# A fitted model's guesses for possibly hypothetical materials (not calculations)

compound, symmetry, functional, vibrational free energy (50 K) [meV/atom]
BaBi3O4SeBr, P4/nmm, ML-r2SCAN, 35.9
BeGeAsP, I2_12_12_1, ML-r2SCAN, 55.6
Bi2MoO6, P-1, ML-r2SCAN+U, 58.6
TaAl6NiC2, Cm, ML-r2SCAN, 61.0
Tl2HfO5, Pnma, ML-r2SCAN, 53.2
LaFeGe2O7, P3121, ML-r2SCAN+U, 69.1
Sc3MnAlO7, P2/m, ML-r2SCAN, 70.4
CsSmCdTe3, Cmcm, ML-r2SCAN+rVV10, 14.3
WTe7O24, P-1, ML-r2SCAN, 77.4
P2O3, Iba2, ML-r2SCAN+U, 86.9
Co2CdGeSe2S2, Fmm2, ML-r2SCAN, 32.2
ZnFe2O4, R3m, ML-r2SCAN+U, 64.7
Ga12Fe3SbP9N3, P4/nmm, ML-r2SCAN, 46.3
AuAlCr4S8, F-43m, ML-r2SCAN, 46.5
MgSe2, R-3m, ML-r2SCAN, 28.8
SrPbTi2S6, P2_1/m, ML-r2SCAN+rVV10, 35.3
MgSc2Te4, Pnma, ML-r2SCAN+rVV10, 24.7
Ca3TaO7, C222_1, ML-r2SCAN, 59.0
CsMnSb, P4/nmm, ML-r2SCAN+rVV10, 17.5
Zn4Rh, I4/m, ML-r2SCAN, 25.7
RhBS2, C2/m, ML-r2SCAN, 65.2
AuScGeTe4, I-4, ML-r2SCAN+rVV10, 19.8
ordered Ca2Ge0.5Si0.5, R-3m, ML-r2SCAN, 29.4
Ca2BiGaSe5, Cmc2_1, ML-r2SCAN+rVV10, 23.9